All results below come from a machine-learned surrogate that estimates what the named method would give; none is a calculation or measurement. Some random noise has been added.

At the estimated r²SCAN level, the solute segregation energy (energy with the dopant at its preferred interface site less that with it in the semiconductor) for the W interstitial where Sc3RuC4 meets silicon(110) (remark: an idealized interface) is -1.9 eV.
System: the Li interstitial at the interface of amorphous yttrium oxide on silicon(001) (remark: an idealized interface; a learned potential made the glass); functional: estimated r²SCAN; best-site segregation energy: -1.9 eV.
Estimated r²SCAN puts the dopant segregation energy for Hf at an interstitial site at the boundary between SiGe(110) and a film of ScIr2 (remark: an idealized interface) at about -3.3 eV.
The entry for an extra S atom between lattice sites at the junction of YGa and silicon(111) (remark: an idealized interface) records the estimated r²SCAN segregation energy (final minus initial energy as the dopant leaves the semiconductor interior for the best interface site) as -5.1 eV.
